Output of a DFT surrogate (not calculations)

Task: estimate the ML-r2SCAN result for RaIn2Si2S8 (P-3c1, trigonal) (at 300 K).
Answer: frequency at which the normalised accumulated lattice thermal conductivity reaches 90% 133 1/cm

Q: What does ML-r2SCAN+rVV10 give for Sr4Te5Mo6W2Se15 (Cmm2, orthorhombic) (at 300 K)?
A: The frequency at which the normalised accumulated lattice thermal conductivity reaches 90% is 100 1/cm.

Task: estimate the ML-r2SCAN+U result for BaRaScTaO6 (C2/m, monoclinic) (at 300 K).
Answer: frequency at which the normalised accumulated lattice thermal conductivity reaches 90% 288 1/cm

Q: What does ML-r2SCAN give for Ac4ZrZnPtSO8 (F-43m, cubic) (at 300 K)?
A: The frequency at which the normalised accumulated lattice thermal conductivity reaches 90% is 234 1/cm.

Task: estimate the ML-r2SCAN+rVV10 result for Sr2SiSe4 (Pnma, orthorhombic) (at 300 K).
Answer: frequency at which the normalised accumulated lattice thermal conductivity reaches 90% 83 1/cm

Task: estimate the ML-r2SCAN+rVV10 result for C8H4CuN4NiSn4 (P42/mmc, tetragonal) (at 300 K).
Answer: frequency at which the normalised accumulated lattice thermal conductivity reaches 90% 219 1/cm

Q: What does ML-r2SCAN+rVV10 give for the potassium copper silver antimonide K4CuAgSb2 (C2/m, monoclinic) (at 300 K)?
A: The frequency at which the normalised accumulated lattice thermal conductivity reaches 90% is 80 1/cm.

Q: What does ML-r2SCAN give for the erbium scandium sulfide ErScS3 (Pnma, orthorhombic) (at 300 K)?
A: The frequency at which the normalised accumulated lattice thermal conductivity reaches 90% is 224 1/cm.

Task: estimate the ML-r2SCAN result for the titanium rhodium germanide TiRhGe (F-43m, cubic) (at 300 K).
Answer: frequency at which the normalised accumulated lattice thermal conductivity reaches 90% 151 1/cm

Q: What does ML-r2SCAN give for the lutetium zirconium oxide Lu2Zr2O7 (Fd-3m, cubic) (at 300 K)?
A: The frequency at which the normalised accumulated lattice thermal conductivity reaches 90% is 329 1/cm.

Q: What does ML-r2SCAN+rVV10 give for CaAl4Se7 (Pc) (at 300 K)?
A: The frequency at which the normalised accumulated lattice thermal conductivity reaches 90% is 194 1/cm.

Task: estimate the ML-r2SCAN result for the rhodium copper oxide Rh2CuO4 (P4/ncc, tetragonal) (at 300 K).
Answer: frequency at which the normalised accumulated lattice thermal conductivity reaches 90% 181 1/cm

Task: estimate the ML-r2SCAN+rVV10 result for Cs16Be3CdBi8 intermetallic (R-3, rhombohedral) (at 300 K).
Answer: frequency at which the normalised accumulated lattice thermal conductivity reaches 90% 45.4 1/cm

Task: estimate the ML-r2SCAN result for Fr4Ho3Nb3O14 (Pca21) (at 300 K).
Answer: frequency at which the normalised accumulated lattice thermal conductivity reaches 90% 214 1/cm

Q: What does ML-r2SCAN+U give for Na10Sc3Fe6AsO20 (Cm, monoclinic) (at 300 K)?
A: The frequency at which the normalised accumulated lattice thermal conductivity reaches 90% is 235 1/cm.

Q: What does ML-r2SCAN+rVV10 give for C8H4ClN2OTl (P21/c, monoclinic) (at 300 K)?
A: The frequency at which the normalised accumulated lattice thermal conductivity reaches 90% is 174 1/cm.